# Predictions of a model fitted to DFT for known or invented materials

With ML-DFT (r2SCAN), we obtain for Ag2W2O7 (space group P21/c) a valence-band hole effective mass of 2.89 mₑ.